Estimates from a network trained on simulations for possibly hypothetical materials (not simulated directly):

ML-DFT-r2SCAN gives the Co-Ni-Sn compound Co12NiSn3 in P4/mbm a cohesive energy with spin-orbit coupling of 4.22 eV/atom.
ML-r2SCAN with spin–orbit coupling predicts that barium calcium bismuth sulfide (Ba2Ca2Bi2S) in I4/mmm has a valence spin splitting of 0.00 meV.
ML-DFT-r2SCAN gives Ag5PSe4Cl2 in Amm2 an electron mass (along c) of 0.267 m_e.
ML-DFT-r2SCAN gives ordered Mg0.5Zn2.5Ag in Immm a reflectance (dip in reflectance) of 73.1 %.
ML-DFT-HSE06 gives the S_Se defect in Ag2CdSiTe2Se2 in C2 (remark: further charges may be stable) a transition level below conduction band (+1/0) of 1.46 eV.
ML-r2SCAN+rVV10 gives a-Nb–Bi–O (18.6 at.% Nb, 14 at.% Bi and 67.4 at.% O) (remark: a learned potential made the glass) a mean bond length of 2.126 Å.
ML-r2SCAN+rVV10 shifted to the HSE06 gap gives beryllium barium antimonide (Be2BaSb2) in Cmc21 an onset of direct absorption at 10 per μm of 2.06 eV.
ML-r2SCAN+rVV10 gives Pm-3m TbHg(110) on Pna21 BiInO3(010) an interface dipole of -0.43 eV.
ML-r2SCAN+rVV10 gives Cmcm SnSe(010) on P-4m2 Si3Ge(210) [diamond structure (310)] a shortest distance across of 2.45 Å.
ML-r2SCAN shifted to the HSE06 gap gives strontium hafnium zirconium nitride (Sr3Hf2ZrN6) in C2/m an onset of direct absorption at 1 per μm of 1.87 eV.
ML-DFT-r2SCAN predicts that the Zn-Rh-Ni compound ZnRhNi6 in P-31c has a vibrational free energy (200 K) of 18.9 meV/atom.
ML-r2SCAN+rVV10 predicts that La2GeF2 in R-3m has an elastic constant (C11) of 121 GPa.